Estimates for ideal, clean interfaces

ML-predicted r2SCAN+rVV10 gives Fddd TiGe₂ (111) on an I4₁md NbP (101) substrate a work of separation of 2.5 J/m². ML-predicted r2SCAN+rVV10 gives Cmcm TaB (010) on a P6₃/mmc Hf₂S (101̄2) substrate a work of separation of 4.91 J/m². ML-predicted r2SCAN+rVV10 gives Pm3̄m BaMoO₃ (110) on a Pbam Ca₂SnO₄ (010) substrate (remark: this method failed a lab check: work of separation) a work of separation of 2.12 J/m². ML-predicted r2SCAN+rVV10 gives P2₁3 RhSi (100) on a P6̄m2 WN (0001) substrate a work of separation of 4.44 J/m². ML-predicted r2SCAN+rVV10 gives Pm-3m ScPd3(100) on P21/m ZrTe3(001) a work of separation of 1.95 J/m². ML-predicted r2SCAN+rVV10 predicts that Fm3̄m ScSb (100) on a R3̄ CaSnO₃ (101̄4) substrate (remark: this method failed a lab check: work of separation) has a work of separation of 1.29 J/m². ML-predicted r2SCAN+rVV10 predicts that P3̄m1 Sc₂C (0001) on an I4₁/a SrAu₂O₄ (112) substrate (remark: this method failed a lab check: work of separation) has a work of separation of 6.44 J/m². ML-predicted r2SCAN+rVV10 predicts that Fm3̄m Pt (110) on a P3₁21 GaPO₄ (101̄2) substrate (remark: this method failed a lab check: work of separation) has a work of separation of 1.47 J/m². ML-predicted r2SCAN+rVV10 predicts that Pm-3m LaZn(111) on P42/mnm CoGa3(001) has a work of separation of 2.85 J/m². ML-predicted r2SCAN+rVV10 gives Pnma ThSe₂ (001) on a P3̄m1 MgBr₂ (0001) substrate a work of separation of 0.26 J/m². ML-predicted r2SCAN+rVV10 gives P6₃/mmc Re (101̄0) on a Pm3̄m Sc₃InN (110) substrate a work of separation of 3.23 J/m². ML-predicted r2SCAN+rVV10 gives the interface between Ni (111) and Al-terminated Ti₃AlC₂ (0001) (remark: this method has passed no lab check, and failed one on pairs that react) a work of separation of 4.38 J/m².